Machine-learning estimates, not calculations

With ML-estimated HSE06, we obtain for B on Zn's site next to a vacancy of Zn in wurtzite ZnO [P63mc] an association energy for B_{Zn}^• + V_{Zn}′ ⇌ (B_{Zn}–V_{Zn})^× (positive = bound) of 1.09 eV.
Calculations on a tin substitutional complexed with fluorine at an interstitial site in germanium with ML-estimated HSE06 yield an association energy for p-type limit, E_F = E_v (positive = bound) of -0.02 eV.
Calculations on chlorine at an interstitial site complexed with cobalt at an interstitial site in elemental silicon with ML-estimated HSE06 yield an association energy for Cl_{i}^× + Co_{i}^× ⇌ (Cl_{i}–Co_{i})^× (positive = bound) of 0.93 eV.
With estimated HSE06, we obtain for germanium interstitial migration in aluminium nitride (q=+2) a migration barrier of 1.23 eV.
Calculations on iron replacing indium complexed with tungsten replacing indium in c-diindium trioxide with ML-estimated HSE06 yield an association energy for Fe_{In}′ + W_{In}^••• ⇌ (Fe_{In}–W_{In})^•• (positive = bound) of 1.38 eV.
With ML-predicted HSE06, we obtain for Re on Si's site next to Zr on Si's site in beta-Si3N4 [P63/m] (remark: shallow levels aren't counted) a (+2/+1) CTL above the VBM of 0.92 eV.
With surrogate r²SCAN, we obtain for Mn migration by the interstitial mechanism in ZrO2 [P42/nmc] (tetragonal, charge +3) a migration barrier of 2.1 eV.
With ML-estimated HSE06, we obtain for iron replacing cadmium complexed with iron replacing cadmium in cadmium(II) telluride an association energy for p-type limit, E_F = E_v (positive = bound) of 0.05 eV.
With ML-estimated HSE06, we obtain for calcium replacing titanium complexed with nitrogen replacing oxygen in anatase titanium(IV) oxide [I41/amd] (remark: shallow levels aren't counted) a (0/-3) CTL above the VBM of 2.45 eV.
With ML-predicted HSE06, we obtain for indium replacing carbon complexed with zinc replacing silicon in 3C-carborundum [F-43m] an association energy for In_{C}^× + Zn_{Si}′ ⇌ (In_{C}–Zn_{Si})′ (positive = bound) of 2.06 eV.
Calculations on sulfur replacing oxygen complexed with yttrium replacing hafnium in o-hafnium(IV) oxide [Pca21] with surrogate HSE06 (remark: shallow levels aren't counted) yield a (+3/+1) CTL above the VBM of 1.6 eV.
With ML-HSE06, we obtain for boron replacing gallium complexed with zirconium replacing gallium in beta-gallium sesquioxide an association energy for n-type limit, E_F = E_c (positive = bound) of 0.19 eV.
With ML-HSE06, we obtain for lithium at an interstitial site complexed with nickel at an interstitial site in alpha-quartz germanium(IV) oxide [P3121] an association energy for Li_{i}^• + Ni_{i}^× ⇌ (Li_{i}–Ni_{i})^• (positive = bound) of 0.21 eV.
Calculations on carbon replacing oxygen complexed with phosphorus replacing zirconium in zircon-type ZrSiO4 with surrogate HSE06 yield an association energy for C_{O}^× + P_{Zr}^• ⇌ (C_{O}–P_{Zr})^• (positive = bound) of 1.98 eV.
With ML-estimated HSE06, we obtain for an oxygen substitutional complexed with interstitial carbon in cubic carbon [Fd-3m] an association energy for neutral pair from neutral constituents (positive = bound) of 5.34 eV.
Calculations on carbon replacing oxygen complexed with potassium replacing silicon in quartz (silicon(IV) oxide) [P3221] with surrogate HSE06 yield an association energy for C_{O}′′ + K_{Si}′′′ ⇌ (C_{O}–K_{Si})′′′′′ (positive = bound) of -2.69 eV.
With ML-predicted HSE06, we obtain for magnesium replacing scandium complexed with selenium replacing oxygen in bixbyite scandium sesquioxide an association energy for Mg_{Sc}′ + Se_{O}^× ⇌ (Mg_{Sc}–Se_{O})′ (positive = bound) of 0.48 eV.
With ML-predicted HSE06, we obtain for cadmium replacing magnesium complexed with fluorine replacing oxygen in magnesium monoxide (remark: shallow levels aren't counted) a (0/-1) CTL above the VBM of 6.29 eV.
Calculations on P migration by the vacancy mechanism in Al2O3 [C2/m] (θ-phase, on O's site, paired with a vacancy of O, charge +1) with ML-r²SCAN yield a migration barrier of 2.75 eV.
Calculations on calcium replacing yttrium complexed with iron at an interstitial site in cubic yttrium sesquioxide [Ia-3] with ML-HSE06 (remark: shallow levels aren't counted) yield a (+2/+1) CTL below the CBM of 3.97 eV.
With ML-HSE06, we obtain for titanium replacing gallium complexed with oxygen at an interstitial site in gallium(III) antimonide an association energy for neutral pair from neutral constituents (positive = bound) of 0.3 eV.
Calculations on hydrogen interstitial migration in tetragonal tin(II) oxide [P4/nmm] (tetragonal, q=-1) with estimated r²SCAN yield a migration barrier of 0.54 eV.
Calculations on boron replacing zinc complexed with tungsten replacing zinc in zinc monoselenide with ML-HSE06 yield an association energy for E_F = E_v + E_g/2 (positive = bound) of -0.09 eV.
Calculations on carbon replacing aluminum complexed with fluorine at an interstitial site in rhombohedral perovskite lanthanum aluminium oxide with ML-estimated HSE06 (remark: shallow levels aren't counted) yield a (+3/+2) CTL above the VBM of 0.23 eV.
With surrogate r²SCAN, we obtain for tellurium interstitial migration in gallium mononitride (q=+2) a migration barrier of 1.27 eV.
Calculations on carbon at an interstitial site complexed with hydrogen at an interstitial site in wurtzite beryllium monoxide with estimated HSE06 yield an association energy for C_{i}^× + H_{i}′ ⇌ (C_{i}–H_{i})′ (positive = bound) of 2.86 eV.
Calculations on germanium replacing zirconium complexed with strontium replacing hafnium in monoclinic ordered Hf0.5Zr0.5O2 [Pc] (an ordered alloy) with ML-predicted HSE06 yield an association energy for Ge_{Zr}^• + Sr_{Hf}^× ⇌ (Ge_{Zr}–Sr_{Hf})^• (positive = bound) of 0.91 eV.
With surrogate HSE06, we obtain for Cl on P's site next to Se on P's site in zinc-blende GaP [F-43m] an association energy for p-type limit, E_F = E_v (positive = bound) of -0.61 eV.
Calculations on vacancy-mediated nitrogen diffusion on the titanium sublattice in cubic titanium(IV) carbide [Fm-3m] (rock-salt) with ML-estimated r²SCAN yield a migration barrier of 5.04 eV.
With ML-estimated HSE06, we obtain for selenium replacing oxygen complexed with an oxygen-site vacancy in orthorhombic disilicon dinitride oxide [Cmc21] an association energy for Se_{O}^× + V_{O}^•• ⇌ (Se_{O}–V_{O})^•• (positive = bound) of 0.51 eV.
Calculations on tantalum replacing tin complexed with carbon at an interstitial site in tetragonal rutile tin(IV) oxide with ML-HSE06 (remark: shallow levels aren't counted) yield a (+3/+1) CTL above the VBM of 2.1 eV.
With ML-HSE06, we obtain for palladium interstitial migration in aluminium arsenide (q=0) a migration barrier of 0.39 eV.